Estimates only: a machine-learned model predicted what each named method would give, and no value below is a calculation or measurement. Some random noise has been added.

For the minimum segregation energy (interface minus semiconductor interior, at the most favourable site) for Al at a site normally held by Ge where ruthenium (hcp) meets germanium(100) (remark: an idealized interface), the ML-predicted r²SCAN value is -1.14 eV.
If ML-predicted HSE06 is used for P on B's site next to Si on N's site in h-BN (P63/mmc), the resulting binding energy Eb (> 0 is attractive) for neutral defects is about 4.62 eV.
For an interface between a-ScTaO4 and silicon(100) containing F at an interstitial site (remark: an idealized interface; a learned potential made the glass), the dopant segregation energy expected from ML-predicted r²SCAN is about -2.7 eV.
For a defect pair of Br substituting for Si and interstitial Sc (Br$_\text{Si}$–Sc$_\text{i}$) in zinc-blende Si$_{0.5}$Ge$_{0.5}$ (ordered mixed crystal), the binding energy E$_b$ for neutral pair from neutral constituents (isolated defects minus complex) expected from ML-predicted HSE06 is 2.6 eV.
The entry for a substitutional Mg atom at an interface site in the CaGe/silicon(110) stack (remark: an idealized interface) records the ML-predicted r²SCAN interface segregation energy (referenced to the dopant inside the semiconductor, negative if the best interface site attracts it) as -2.85 eV.
For the interstitial trapping energy for a complex of one vacancy and four Se on adjoining lattice sites in diamond cubic Si (Fd-3m) after capturing the Pd interstitial (remark: all defects neutral), the ML-predicted HSE06 value is 0.9 eV.
ML-predicted r²SCAN best-site segregation energy for interstitial F where RhBi meets silicon(100) (remark: an idealized interface): about -1.26 eV.
With the ML-predicted HSE06 functional, the pairwise binding energy for ML tungsten diselenide in which a vacant W site has captured a single Sc adatom (remark: all defects neutral) works out to 6.1 eV.
